Provenance: each value below was estimated by a machine-learned model emulating the named method, and none was calculated or measured. Some random noise has been added.

[ML-estimated HSE06] The defect-pair binding energy (all species neutral, positive for attraction) for the nearest-neighbour pair of Li on the Zn sublattice and a single Ta atom replacing Zn in ZnSe (F-43m) is about 2.72 eV.
What does ML-estimated HSE06 give for the pair binding energy (neutral charge states, negative if unbound) of the O interstitial and the vanadium-on-Ga substitution side by side in wurtzite GaN? 3.0 eV.
In ML-estimated HSE06, the neutral-pair binding energy associated with an interstitial F atom with the Sb-on-As substitution as its nearest neighbour in InGaAs2 (P-4m2) is 0.7 eV.
In the case of the 1NN complex of a single Hf atom replacing Zn with substitutional S on the O site in InGaZnO4 (P2/m), the pairing energy (isolated neutral defects minus neutral pair, positive if bound) from ML-estimated HSE06 is -1.2 eV.
The binding energy (neutral pair relative to its separate neutral parts, positive if bound) for a complex of the O_i defect and a single Sc interstitial at nearest-neighbour separation in hafnon, HfSiO4, according to ML-estimated HSE06, is 5.6 eV.
Going by ML-estimated HSE06, the binding energy (cost of moving the two defects far apart, all species neutral) for the 1NN complex of the In-on-Ce substitution with interstitial Ta in fluorite CeO2 should be 1.79 eV.
Checked the ML-estimated HSE06 pair binding energy for an interstitial O atom adjacent to one P atom in place of a host N atom in AlN (P63mc) (remark: all defects neutral) and got 2.0 eV.
Here the defect-defect binding energy for interstitial vanadium as a nearest neighbour of Sb at a site normally held by In in InP (remark: all defects neutral) is given by ML-estimated HSE06 as about 0.9 eV.
The ML-estimated HSE06 value of the neutral-pair binding energy for AlN (P63mc) with the Ag interstitial sitting right next to the S_N substitutional defect is 0.7 eV.
Within ML-estimated HSE06, the binding energy (separated minus paired, all defects neutral) for Cu at an interstitial site and Te substituting for S on neighbouring sites in bulk 2H-WS2 comes to 0.3 eV.
As for a single Pd interstitial and S at an interstitial site side by side in GaN, the neutral-pair binding energy (positive when the pair is more stable than its separate neutral parts) with ML-estimated HSE06 comes out at 2.9 eV.
In the ML-estimated HSE06 description of the O vacancy and Br occupying one O site in adjacent positions in the rutile TiO2 lattice, the binding energy (separated minus paired, all defects neutral) is about 1.0 eV.
For a system consisting of Ga2O3 with Sb at a site normally held by Ga sitting right next to H at a site normally held by O (remark: all defects neutral), the ML-estimated HSE06 defect-defect binding energy is 1.70 eV.
The neutral-state binding energy obtained with ML-estimated HSE06 for the 1NN complex of interstitial O with vanadium on the Ga sublattice in GaAs is 2.6 eV.
Density functional theory with ML-estimated HSE06 puts the pair binding strength (energy by which the neutral pair lies below its separate neutral constituents) for the W vacancy as a nearest neighbour of one Ba atom in place of a host W atom in monolayer WSe2 at about 1.8 eV.
If you need the pairing energy (isolated neutral defects minus neutral pair, positive if bound) for a single Mo atom replacing Ga with the B-on-Ga substitution as its nearest neighbour in GaSb, ML-estimated HSE06 gives 0.33 eV.
For the pair binding strength (energy by which the neutral pair lies below its separate neutral constituents) of Nb substituting for Si paired with substitutional Ba on the Zr site at nearest-neighbour distance in zircon, ZrSiO4, ML-estimated HSE06 yields about 4.9 eV.
